Estimates, from a fitted model

Columns: ML-estimated volume per atom [Å³]; ML-estimated shear modulus μ [gigapascals]; ML-estimated formation enthalpy per atom [eV/atom]
ClH6IrN4Na5O2 12.75 14.5 -0.75
H2Hg 15.07 7.6 0.26
Rb3Tl3RhC12N15 20.5 5.8 0.17
PbBr 32.5 7.8 -0.69
Pt2SmSn 20.4 44.7 -0.99
FeCuTeO 17.40 22.5 -0.70
Na6Sn3OsP4O18 12.95 32.2 -2.26
C6Cl3N2PbS11 22.1 6.5 0.05
Ge3H4Mg7O18Zn3 [No. 34] 10.50 47.7 -2.28
AuBRh [No. 43] 12.88 56 -0.17
AlC2CsN2 20.6 13.4 -0.42
Sr3H20Cd16O18 12.95 18.5 -1.03
Fe6O11Sr2 12.40 55 -2.03
Ho2Ir3Mo4Nd5Ni2 21.0 30.5 -0.38
Ag2MgO7V2 12.63 31.2 -1.98
Ag4Bi5CaTe11 30.5 18.9 -0.31
B2Ir3Lu 13.01 133 -0.65
Cs2Ge3O9Ru 16.60 29.0 -1.86
As2KMn8Mo 15.67 45.4 -0.21
AgSbH15C6O3F6 10.51 5.4 -0.78
Al9KNi2 17.86 45.1 -0.29
NaO6OsTb2 12.42 59 -2.70
Au7Sr3 23.7 21.8 -0.61
Si3Sr 20.6 39.8 -0.29
Al2As3Fe2H6NO11 10.93 30.7 -1.55
Ba3CsO9Os2 16.22 30.5 -2.16
Cd3Li2O12Te4 15.07 19.8 -1.41
Cs4MnO6S 21.5 12.9 -2.00
Ce2Fe5H7Se4O14 12.41 26.9 -1.54
SrB0.2Ga3.8 [No. 139] 20.8 32.1 -0.38
YTiBrO3 15.88 39.5 -3.29
B13GaH10O29P4Tb2 10.73 30.6 -2.26